monoclinic barium magnesium uranium oxide Ba2MgUO6 in P2_1/c, monoclinic, vacant Mg site (VMg), optimal growth conditions for forming the defect; ML-r²SCAN with HSE06 band edges (remark: further charges may be stable); formation energy with the Fermi level at midgap: 2.0 eV
Ge/InAlP (In fraction 0.6875) heterojunction, pseudomorphic on In0.25Ga0.75As(110); ML-HSE06 + spin-orbit coupling (remark: this method failed a lab check); VBO (first layer relative to the second layer): 1.2 eV
monoclinic PbBiO2Cl in Cm, monoclinic; ML-HSE; ε∞: 5.1
triclinic C10H12La2O14 in P-1, triclinic; ML-r²SCAN and r²SCAN+rVV10; static dielectric constant κ: 5.6
film of ErAu2 on Cd2SeTe(110); ML-r²SCAN; specific interfacial energy: 0.0 J/m²
tetragonal potassium lithium sulfide KLiS in P4/nmm, tetragonal, at T = 300 K; ML-r²SCAN; lattice thermal conductivity κ_pure of isotopically pure material: 4 W/(m K)
tetragonal TlH2AsO4 in I-42d, tetragonal, H-on-Tl antisite (HTl); ML-r²SCAN with HSE06 band edges (remark: further charges may be stable); (0/+1) defect level above the top of the valence band: 2.5 eV
SrRhBrO5 in P-43m; ML-r²SCAN; hole effective mass: 5 mₑ